Machine-learning estimates, not calculations

Co2FeSi(110)/tantalum diboride (0001)
functional: ML-r²SCAN+rVV10
ideal work of separation: 4.91 J m-2

cerium(111) deposited on dimolybdenum boride (101) (CuAl2 structure)
functional: ML-r²SCAN+rVV10
remark: this method has passed no lab check, and failed one on pairs that react
ideal work of separation: 3.73 J m-2

SrTl(100)/tantalum carbide (100)
functional: ML-r²SCAN+rVV10
ideal work of separation: 1.45 J m-2

Fm-3m KF(100) on Cc Ga2Se3(010)
functional: ML-r²SCAN+rVV10
ideal work of separation: 0.41 J m-2

Pmn21 WTe2(001) on Im-3m V(111)
functional: ML-r²SCAN+rVV10
ideal work of separation: 2.12 J m-2

lithium iodide (111)/zinc telluride (111)A
functional: ML-r²SCAN+rVV10
ideal work of separation: 0.71 J m-2

Fm-3m LuS(100) on Pm-3n Nb3Au(100)
functional: ML-r²SCAN+rVV10
ideal work of separation: 2.54 J m-2

Im-3m Cs(110) on P4/nmm BiOF(001)
functional: ML-r²SCAN+rVV10
remark: this method failed a lab check: work of separation
ideal work of separation: 0.48 J m-2